Neural-network predictions for known or invented materials (not calculations)

Mg8Hg3CdS12 [P1, triclinic]
functional: ML-r2SCAN and r2SCAN+rVV10
low-frequency dielectric constant: 9

V2PdAl3 [P4/mmm, tetragonal]
functional: ML-r2SCAN
E_form: -0.5 eV atom⁻¹

amorphous Fe38Sc37Hf25 oxide
functional: ML-r2SCAN+rVV10
remark: a learned potential made the glass
volumetric mass density: 6.0 g/cm³

Ti5WRu6 [C2/m, monoclinic], neutral titanium vacancy, Ti-rich
functional: ML-r2SCAN
E_form: 3.5 eV

amorphous As63Ti37 oxynitride with 34% N
functional: an ML model of a learned potential
volumetric mass density: 4.3 g/cm³

Ga6Sb5Se6 [P2, monoclinic]
functional: ML-r2SCAN
predicted band-gap energy: 0.8 eV

Ba2NiAlN3 [Cmcm, orthorhombic], antisite barium on the nitrogen sublattice
functional: ML-HSE06
remark: further charges may be stable
E(0/-) - E_VBM: 1.5 eV

Ta2O5 [I4/mmm, tetragonal]
functional: ML-r2SCAN
shear modulus: 57 GPa

Be4TiN4 [Cmcm, orthorhombic]
functional: ML-r2SCAN
shear modulus: 132 GPa

Bi [I4_1/amd, tetragonal], Ge at infinite dilution
functional: ML-r2SCAN
solution energy relative to the elemental solute: 0.6 eV

MnTi on amorphous Al2O3
functional: ML-r2SCAN
remark: a learned potential made the glass; this method failed a lab check
effective gate work function φm,eff: 3.7 eV

PtP2 [Pa-3, cubic], sulfur substituting for phosphorus
functional: ML-r2SCAN with HSE06 band edges
remark: further charges may be stable
E(+/0) - E_VBM: 1.5 eV